Q: What does ML-hybrid DFT (HSE06) give for Bi8 Ca16 Ge7 Sn1 Zn8 (space group No. 59)?
A: The estimated band gap is 0.08 eV.